Surrogate-model predictions

- α-Al2O3, interstitial Mn adjacent to one O atom in an interstitial position: ML-predicted HSE06 (remark: shallow levels aren't counted) depth of the 0/-1 level below the CBM 3.52 eV
- monoclinic ZrO2, Li interstitial paired with the Nb-on-Zr substitution at nearest-neighbour distance: estimated HSE06 charge-conserving binding energy for Nb_Zr(0) + Li_i(+1) → Nb_Zr–Li_i(+1) 0.17 eV
- bixbyite Y2O3, complex of carbon replacing an oxygen atom and strontium replacing an yttrium atom: estimated HSE06 (remark: shallow levels aren't counted) 0/-1 thermodynamic level (from VBM) 3.56 eV
- α-quartz SiO2, Mg occupying one Si site in the first coordination shell of an empty Si lattice site: ML-HSE06 (remark: shallow levels aren't counted) (-1/-2) level measured from the valence band maximum 3.7 eV
- monoclinic HfO2 in P21/c, B on Hf's site next to Si on Hf's site: surrogate HSE06 binding energy (positive if they attract) (B_Hf(-1) + Si_Hf(0) → B_Hf–Si_Hf(-1)) 0.91 eV
- HfZrO4 in Pc, nearest-neighbour pair of an empty O lattice site and the B_Zr substitutional defect, an ordered alloy: ML-estimated HSE06 (remark: shallow levels aren't counted) transition level above valence band (-3/-4) 5.3 eV
- diamond cubic Si, interstitial Fe adjacent to interstitial Cr: ML-HSE06 energy released by the reaction Cr_i(0) + Fe_i(0) → Cr_i–Fe_i(0) 0.56 eV
- TiO2, Se on the O site paired with a O vacancy in the 0 charge state, anatase: ML-estimated HSE06 migration barrier 2.82 eV